Surrogate-model predictions

Crystal & Space group & System & Method & Result \\
\hline
Si-I & - & Cl–Cu defect pair ($\mathrm{Cl_{Si}}$–$\mathrm{Cu_{i}}$) & ML-HSE06 & binding energy (positive if they attract) (between neutral defects) 1.44 eV \\
o-HfO$_2$ & Pca2$_1$, orthorhombic & In–Re defect pair ($\mathrm{In_{Hf}}$–$\mathrm{Re_{Hf}}$) & surrogate HSE06 & binding energy (positive if they attract) (Fermi level at mid-gap) 0.23 eV \\
A-type La$_2$O$_3$ & - & C–Na defect pair ($\mathrm{C_{i}}$–$\mathrm{Na_{i}}$) & surrogate HSE06 & binding energy (positive if they attract) (C_i(+2) + Na_i(+1) → C_i–Na_i(+3)) 0.02 eV \\
θ-Al$_2$O$_3$ & - & Ge–In defect pair ($\mathrm{Ge_{Al}}$–$\mathrm{In_{Al}}$) & ML-HSE06 & binding energy (positive if they attract) (Ge_Al(-1) + In_Al(0) → Ge_Al–In_Al(-1)) 0.17 eV \\
wurtzite AlN & P63mc & Sn on Al's site next to Zr on Al's site & estimated HSE06 & binding energy (positive if they attract) (Sn_Al(-1) + Zr_Al(+1) → Sn_Al–Zr_Al(0)) 1.19 eV \\
monoclinic ZrO2 & P21/c & Ga on Zr's site next to Mo on Zr's site & ML-HSE06 & binding energy (positive if they attract) (Ga_Zr(+1) + Mo_Zr(+2) → Ga_Zr–Mo_Zr(+3)) 0.02 eV \\
zircon-type HfSiO$_4$ & - & Sc–Zr defect pair ($\mathrm{Sc_{Hf}}$–$\mathrm{Zr_{Si}}$) & estimated HSE06 & binding energy (positive if they attract) (Sc_Hf(0) + Zr_Si(0) → Sc_Hf–Zr_Si(0)) 0.36 eV \\
wurtzite GaN & P6$_3$mc, hexagonal & In–Na defect pair ($\mathrm{In_{Ga}}$–$\mathrm{Na_{Ga}}$) & ML-estimated HSE06 & binding energy (positive if they attract) (between neutral defects) 0.04 eV \\
alpha-quartz SiO2 & P3221 & Sc on Si's site next to a vacancy of Si & ML-predicted HSE06 & binding energy (positive if they attract) (between neutral defects) 2.88 eV \\
beta-SiC & - & N–W defect pair ($\mathrm{N_{C}}$–$\mathrm{W_{C}}$) & ML-predicted HSE06 & binding energy (positive if they attract) (N_C(+1) + W_C(+1) → N_C–W_C(+2)) -0.29 eV \\
bixbyite In2O3 & Ia-3 & Al on In's site next to interstitial H & ML-estimated HSE06 & binding energy (positive if they attract) (Al_In(0) + H_i(+1) → Al_In–H_i(+1)) 0.23 eV \\
InGaZnO4 & P2/m & B on Zn's site next to Sr on In's site, an ordered alloy & ML-HSE06 & binding energy (positive if they attract) (Fermi level at mid-gap) 0.63 eV \\
anatase TiO$_2$ & I4$_1$/amd, tetragonal & Zn–K defect pair ($\mathrm{Zn_{Ti}}$–$\mathrm{K_{i}}$) & ML-HSE06 & binding energy (positive if they attract) (Zn_Ti(-2) + K_i(+1) → Zn_Ti–K_i(-1)) 0.55 eV \\
α-Ge & - & Zn–Li defect pair ($\mathrm{Zn_{Ge}}$–$\mathrm{Li_{i}}$) & ML-estimated HSE06 & binding energy (positive if they attract) (Zn_Ge(-2) + Li_i(+1) → Zn_Ge–Li_i(-1)) 0.71 eV \\
HfZrO$_4$ & Pc, monoclinic & Ag–Zn defect pair ($\mathrm{Ag_{Zr}}$–$\mathrm{Zn_{Hf}}$), an ordered alloy & surrogate HSE06 & binding energy (positive if they attract) (Ag_Zr(0) + Zn_Hf(0) → Ag_Zr–Zn_Hf(0)) 1 eV \\
zincblende GaAs & - & Li–Zn defect pair ($\mathrm{Li_{Ga}}$–$\mathrm{Zn_{Ga}}$) & surrogate HSE06 & binding energy (positive if they attract) (Li_Ga(0) + Zn_Ga(-1) + h⁺ → Li_Ga–Zn_Ga(0)) 0.22 eV \\
tetragonal SrTiO$_3$ & - & Ga–Fe defect pair ($\mathrm{Ga_{Ti}}$–$\mathrm{Fe_{i}}$) & surrogate HSE06 & binding energy (positive if they attract) (Ga_Ti(-1) + Fe_i(+1) → Ga_Ti–Fe_i(0)) 0.18 eV \\
argutite (GeO$_2$) & - & Ga–Zn defect pair ($\mathrm{Ga_{Ge}}$–$\mathrm{Zn_{Ge}}$) & ML-HSE06 & binding energy (positive if they attract) (Ga_Ge(-1) + Zn_Ge(-2) → Ga_Ge–Zn_Ge(-3)) -0.79 eV \\
C & Fd$\bar{3}$m, cubic & Mg–O defect pair ($\mathrm{Mg_{C}}$–$\mathrm{O_{i}}$) & ML-predicted HSE06 & binding energy (positive if they attract) (Mg_C(-2) + O_i(0) → Mg_C–O_i(-2)) 1.65 eV \\
MgO & Fm$\bar{3}$m, cubic & C–H defect pair ($\mathrm{C_{O}}$–$\mathrm{H_{i}}$) & ML-predicted HSE06 & binding energy (positive if they attract) (C_O(-1) + H_i(+1) → C_O–H_i(0)) 2.61 eV \\